Estimated by a model fitted to DFT

wurtzite GaN, nearest-neighbor pair of a Li_i interstitial and a Cr atom at an interstitial site; ML-HSE06 (remark: shallow levels aren't counted); +3/+2 level relative to the VBM 1.21 eV
wurtzite AlN (P63mc), Sc_Al-Y_Al complex; estimated HSE06 (remark: shallow levels aren't counted); +1/0 ionization level above the VBM 0.17 eV
zircon, ZrSiO4, As on Si's site next to interstitial Ni; surrogate HSE06 (remark: shallow levels aren't counted); location of ε(+2/+1) above the valence band edge 2.79 eV
α-Al2O3, Sn on Al's site next to a vacancy of Al; ML-HSE06 (remark: shallow levels aren't counted); ε(+2/+1) − E_V 0.56 eV
monoclinic HfO2 (P21/c), single P atom replacing Hf and the Be-on-Hf substitution side by side; ML-HSE06 (remark: shallow levels aren't counted); position of the +3/+2 level above the VBM 0.13 eV
α-quartz SiO2, single Sn atom replacing Si and the Si vacancy side by side; ML-estimated HSE06 (remark: shallow levels aren't counted); transition level above valence band (-2/-4) 5.72 eV
wurtzite ZnO (P63mc), Lu_Zn-Fe_i pair; ML-estimated HSE06 (remark: shallow levels aren't counted); +3/+2 thermodynamic level (from VBM) 0.76 eV
monoclinic ZrO2, complex of one Cd atom in place of a host Zr atom and one Cr atom in an interstitial position at nearest-neighbour separation; ML-predicted HSE06 (remark: shallow levels aren't counted); transition level above valence band (-2/-3) 5.16 eV
β-Ga2O3, Ga_O substitution next to a Ga interstitial; surrogate HSE06 (remark: shallow levels aren't counted); +6/+2 thermodynamic level (from VBM) 1.8 eV
bixbyite In2O3 (Ia-3), nearest-neighbor pair of W substituting for In and a Mo atom occupying an In site; surrogate HSE06 (remark: shallow levels aren't counted); position of the +6/+5 level above the VBM 0.87 eV
In0.5Ga0.5As, with In and Ga in alternate (001) planes (the real alloy is mostly random), first-neighbour pair formed by the Lu-on-Ga substitution and the Zn-on-Ga substitution; ML-predicted HSE06 (remark: shallow levels aren't counted); energy of the 0/-1 transition above the valence band top 0.06 eV
α-quartz GeO2 (P3121), S occupying one O site paired with one C atom in place of a host O atom at nearest-neighbour distance; ML-predicted HSE06 (remark: shallow levels aren't counted); +1/0 charge-state transition energy above the VBM 2.79 eV
B1 MgO, P_O substitution next to scandium at a magnesium site; surrogate HSE06 (remark: shallow levels aren't counted); +6/+4 charge-state transition energy above the VBM 0.16 eV
silicon, Cu interstitial beside Te in place of one Si atom; estimated HSE06 (remark: shallow levels aren't counted); +3/+2 thermodynamic level (from VBM) 0.15 eV